These calculated values have been blurred a little, so none is exact.

Approximate HSE06 predicts the pair binding energy (neutral pair from neutral constituents, energy cost of separating the pair) for a boron-for-carbon substitution paired with a gallium-for-silicon substitution in 4H-silicon carbide (P6_3mc) to be 1.3 eV.
For C on N's site next to C on N's site in h-BN (P63/mmc), the approximate PBE0 donor level (1+/0) above Ev is about 1.01 eV.
The table lists the approximate r2SCAN (VASP, cutoff ev: 450, mesh ang: 32) grain boundary segregation energy per defect for a Σ27(115) grain boundary in Co with substitutional Si at the tight site as 0.07 eV.
Q: What is the approximate HSE06 E(solute at interface) − E(solute in bulk GaN) for the Al0.25Ga0.75N/GaN(0001) heterojunction with an interfacial S_N defect (2.85×10¹⁴/cm²)? A: -0.08 eV.
Approximate HSE06 | a carbon-for-oxygen substitution paired with hydrogen at an interstitial site in polar orthorhombic hafnium oxide (Pca2_1) | pair binding energy (neutral pair from neutral constituents, energy cost of separating the pair) | about 3.4 eV
Turning to tin hopping between interstitial positions in corundum alumina (neutral charge state) (remark: In r2SCAN a form with the displaced host atom further from the guest, or the host further rearranged, lies up to 0.4 eV below the lowest compact form), the approximate HSE06 three-dimensional migration energy amounts to about 1.87 eV.
For the change in n-type Schottky barrier height for B substituting for Si in atomic plane 3 of the interface between amorphous Ti0.33(Si,Ge)0.67 and Si0.5Ge0.5 (site 2, coordinated by 2 Ge and 2 Si, sample 1), the approximate HSE06 + SOC value is 0.6 eV.
For a system consisting of a fluorine-for-oxygen substitution paired with a niobium-for-hafnium substitution in monoclinic hafnium oxide (P2_1/c), the approximate HSE06 double donor level (2+/1+) below Ec is 2.3 eV.
Applied to triclinic HfZrO4 (001) [baddeleyite (001)] covered by marcasite-type NiSb2 (010) (remark: this method failed a lab check: a barrier's change between two metals on one substrate), approximate r2SCAN+rVV10 with HSE06 band edges gives the barrier height ΦBn as 1.34 eV.
For a system consisting of a calcium-for-aluminum substitution paired with a hafnium-for-aluminum substitution in alpha-alumina, the approximate r²SCAN pair binding energy ((Ca(Al)-Hf(Al))^{1-} from Ca(Al)^{1-} + Hf(Al)^{0}, energy cost of separating the pair) is about 0.63 eV.
Approximate r²SCAN predicts the pair binding energy ((Ge(Zr)-O(i))^{0} from Ge(Zr)^{0} + O(i)^{0}, energy cost of separating the pair) for a germanium-for-zirconium substitution paired with the oxygen self-interstitial in monoclinic zirconia (P2_1/c) to be about 0.32 eV.
As for v(O)-mediated Cl(O) diffusion in rutile germanium dioxide (3+ charge state) (remark: The guest and the vacancy have formal charges of one sign, so they may repel, and be kept together only by the definition), the highest saddle-point energy for solute jumps with approximate r²SCAN comes out at 0.4 eV.
Approximate r2SCAN+rVV10 with HSE06 band edges | cubic MgAl2O4 (110) covered by orthorhombic Pd3S (110) (remark: this method failed a lab check: a barrier's change between two metals on one substrate) | barrier height ΦBn | 3.8 eV
We report the approximate r2SCAN (VASP, relaxed) change in n-type Schottky barrier height for the P-on-Si substitution with 4 Ti and 4 Si neighbours in the film of the a-Ti0.33Si0.67-on-Si contact (site 12, sample 1) as 0.06 eV.
Approximate r²SCAN predicts the monovacancy formation energy for v(Mo)-mediated Re(Mo) diffusion in molybdenum (Mo) to be 2.4 eV.
